Neural-network predictions for real and hypothetical materials (not first-principles results).

KBaBiO$_3$ in C2/m; ML-DFT-r2SCAN; hole density of states mass: 7 m_e
P$_2$H$_{24}$C$_5$N$_4$O$_{10}$ in C2/c; ML-r2SCAN+SOC; conduction spin splitting: 0 meV
LaCd$_2$Bi$_2$ in P$\bar{3}$m1; ML-r2SCAN+rVV10; mean interband ε2 from 800 to 2500 nm: 12
NaCuF4 in P21/c; ML-DFT-r2SCAN; Debye temperature: 318 K
Zr$_3$Co$_2$RhGa$_3$ in P$\bar{6}$2m; ML-DFT-r2SCAN; rms Fermi velocity: 2.8 ×10⁵ m/s
C12H10I2O4SZn in C2/c; ML-r2SCAN+rVV10; density: 2.4 g/cm³
VRu4Ge in C2/m; ML-DFT-r2SCAN; highest plasma frequency: 4.5 eV
Mn$_2$LiS$_4$ in P2/m; ML-r2SCAN+rVV10; largest atomic moment: 3.6 μB
KCaCoH$_6$ in R$\bar{3}$; ML-r2SCAN shifted to the HSE06 gap; Abbe number: 31
MgZr$_5$Zn$_{42}$ in Pca2$_1$; ML-DFT-r2SCAN; elastic constant (C11): 183 GPa
Sr$_2$BeZnS$_2$O$_2$ in P$\bar{1}$; ML-DFT-r2SCAN; hole density of states mass: 2.0 m_e
BeBi4P2O12 in P-1; ML-r2SCAN+SOC; conduction spin splitting coefficient α: 0.000 eV Å